# Estimates from a network trained on simulations for materials that may not exist

[ML-r²SCAN+rVV10] (0001) Ge6Sb3P surface [R3m]: surface energy = 0.18 J/m2
[ML-r²SCAN with HSE06's shift] amorphous Sn74Mg26 oxide (remark: a learned potential made the glass; this method failed a lab check): predicted Tauc gap = 2.55 eV
[ML-r²SCAN] amorphous Sb71Al25Ti4 oxynitride with 28% N (remark: a learned potential made the glass): predicted gap with tail states = 2.10 eV
[ML-r²SCAN] amorphous Ge48Mg40P12 (remark: a learned potential made the glass): density = 3.74 g/cm³
[ML-r²SCAN+rVV10] film of Rh(111) on LaScO3(100) (orthorhombic perovskite structure) (remark: this method failed a lab check): work of separation = 1.64 J/m²
[ML-r²SCAN with HSE06 band edges] PtAl2 contact on 3C-SiC(001) (remark: this method failed a lab check): electron barrier = 0.72 eV
[ML-r²SCAN] YInBi2O6 [P-6], Bi_Y + Y_Bi antisite pair, charge: 0: energy to exchange two nearby atoms = 0.42 eV
[ML-r²SCAN+rVV10 with HSE06 band edges] film of TiN(001) on LiTaO3(11−20) (lithium niobate structure): electron barrier = 0.94 eV
[ML-r²SCAN] Sr3Ca2Si2N6 [C2/c], (101) surface: surface energy = 1.03 J/m2
[ML-r²SCAN] CeMnO [Cmcm]: predicted band gap = 0.00 eV
[ML-HSE] Rb4La4Ta7TcO28 [Cm], (010) surface, from the bulk band edges: ionization potential = 5.43 eV
[ML-r²SCAN] (001) LiBaPd surface [Pnma]: surface energy = 0.49 J/m2
[ML-r²SCAN] GaIn12 [R-3m], (0001) surface: adsorption energy of F by r2SCAN = -0.62 eV
[ML-r²SCAN] a-SiBGeOx (Si:B:Ge = 38:35:27) (remark: a learned potential made the glass): static dielectric constant = 4.17
[ML-r²SCAN+U+rVV10 and HSE06] rubidium cobalt trichloride [P63/mmc]: static dielectric constant = 7.2
[ML-r²SCAN+rVV10 with HSE06 band edges] film of Tl(0001) on ZnTiO3(10−14) (ilmenite structure): electron barrier = 0.88 eV